| Formula | Symmetry | System | Functional | Remark | Result |
|---|---|---|---|---|---|
| LiTa3Rh3CuSn2 (132) surface | Imm2, orthorhombic | - | ML-r²SCAN | - | surface energy γ 2.03 J m⁻² |
| CdBe3S4 | R3m, rhombohedral | migration of the cadmium vacancy, ion charge: 2, path: the easiest | ML-r2SCAN on a learned potential's paths | - | migration barrier Em 0.81 eV |
| silver(I) selenite (Ag2SeO3) | P2_1/c, monoclinic | carbon dopant on an oxygen site (CO) | ML-HSE | further charges may be stable | transition level ε(+1/0) measured from the VBM 1.20 eV |
| Sc10TaSb9O40 | P2, monoclinic | - | ML-r²SCAN | - | r2SCAN high-frequency relative permittivity 4.22 |
| dicesium carbonate (Cs2CO3) | Cmc2_1, orthorhombic | - | ML-r²SCAN | - | shear modulus of elasticity 7.8 GPa |
| La4MgTe7 | Cm, monoclinic | platinum dopant on a magnesium site (PtMg) | ML-HSE | further charges may be stable | transition level ε(+1/0) measured from the VBM 0.19 eV |
| Sr2IrPt (0001) surface | R3m, rhombohedral | - | ML-r²SCAN | - | surface energy γ 0.28 J m⁻² |
| Nd5Y2Tl3Ag3Pt | Fm-3m, cubic | - | ML-r²SCAN | 4f levels left out | estimated band gap 0.00 eV |